Surrogate-model predictions for real and hypothetical materials

ML-r²SCAN+rVV10 gives B6Cl4H16N4Pt in P21/c, #14 a mean electron mass of 4.2 electron masses.